Estimated by a model fitted to DFT

| formula | symmetry | system | functional | result |
|---|---|---|---|---|
| 4H-SiC | P63mc | Si on C's site next to Te on Si's site | ML-HSE06 | binding energy of the pair in charge state +1 0.67 eV |
| silicon | - | Pd on Si's site next to interstitial Ni | estimated HSE06 | stabilization energy of the pair in Pd_Si(-1) + Ni_i(0) → Pd_Si–Ni_i(-1) 0.53 eV |
| HfO2 | Pca21 | nearest-neighbor pair of interstitial K and a Mg atom occupying a Hf site | surrogate HSE06 | neutral complex dissociation energy 5.38 eV |
| wurtzite GaN | P63mc | Cu_Ga substitutional defect and a single Sn atom replacing Ga on neighbouring sites | ML-HSE06 | binding energy at E_F = the valence band's top 0.12 eV |
| monoclinic ZrO2 | P21/c | nearest-neighbor pair of interstitial Be and B substituting for Zr | ML-predicted HSE06 | binding energy (positive if they attract) (B_Zr(-1) + Be_i(+2) → B_Zr–Be_i(+1)) 1.96 eV |
| β-Ga2O3 | - | Fe on the Ga site next to a Nb_Ga substitution | surrogate HSE06 | binding energy (Fermi level at mid-gap) 0.1 eV |
| alpha-Al2O3 | R-3c | complex of H at an interstitial site and an extra Cl atom between lattice sites at nearest-neighbour separation | ML-estimated HSE06 | pair binding energy (Cl_i(-1) + H_i(+1) → Cl_i–H_i(0)) 1.77 eV |
| HfZrO4 | Pc | In on the Hf sublattice in the first coordination shell of the Lu_Zr substitutional defect, an ordered alloy | ML-predicted HSE06 | binding energy, neutral complex from neutral partners 0.81 eV |